At the ML-r2SCAN and r2SCAN+rVV10 level, C₄H₄Sr₂N₆ (Cc, #9) shows an ε∞ of 3.12.
At the ML-r2SCAN level, BeAlTe4As3 (P1) shows a high-frequency dielectric constant ε∞ (r2SCAN) of 10.2.
At the ML-r2SCAN level, EuSnGe₂Pb₂S₉ (Pc, #7) shows an ε∞ of 6.98.
At the ML-r2SCAN and HSE06 level, RbO2H2F (P-421m) shows an ε∞ of 2.03.
According to ML-HSE06, SrCaIn₄O₈ (R3m, #160) has an ε∞ of 3.65.
According to ML-HSE06, on the structure from r2SCAN, Na₂AlTaO₅ (Cc, #9) has an ε∞ of 3.19.
According to ML-HSE06, LiBF₄ (P3₁21, #152) has an ε∞ of 1.86.
According to ML-HSE06, Ca2CrO4 (P21/c) has an ε∞ of 3.64.
According to ML-r2SCAN, Ti₃SnPo₄O₁₆ (C2, #5) has an ε∞ of 5.97.
At the ML-HSE06 level, Ca₃CeTi₂Mo₃O₁₈ (I4/mcm, #140) shows an ε∞ of 4.19.
According to ML-r2SCAN, BaGe₂P₂ (P4₂mc, #105) has an ε∞ of 10.7.
According to ML-HSE06, ordered Sn₀.₇₅Ge₁.₂₅O₃ (R3̄, #148) has an ε∞ of 4.02.
At the ML-HSE06 level, BaSnSb₂S₆ (P2₁/c, #14) shows an ε∞ of 7.23.
At the ML-PBEsol level, NaLi₂PaS₄ (P2/m, #10) shows an ε∞ of 6.15.
At the ML-r2SCAN level, MgZn₃BeSe₅ (P3m1, #156) shows an ε∞ of 5.72.
At the ML-HSE06 level, Ni(HPbO3)2·4H2O (C2/c) shows an ε∞ of 3.23.
According to ML-HSE06, Sr₂InRuO₆ (P2₁/c, #14) has an ε∞ of 4.98.
According to ML-r2SCAN and HSE06, Ra2Y4CuNiO10 (Pnma) has an ε∞ of 4.14.
At the ML-HSE06 level, Pb2MgCl6 (P21/c) shows an ε∞ of 3.75.
According to ML-r2SCAN, BaHfF₆ (P1̄, #2) has an ε∞ of 2.40.
According to ML-r2SCAN and r2SCAN+rVV10, Fr₂SiS₄ (C2/m, #12) has an ε∞ of 3.67.
At the ML-r2SCAN+U and HSE06 level, Cu2VO2(BO3) (Pbam) shows an ε∞ of 5.62.
According to ML-r2SCAN, Cs2Be2O3 (P21/c) has an ε∞ of 2.94.
According to ML-r2SCAN, ZrAs2O7 (Pnnm) has an ε∞ of 2.94.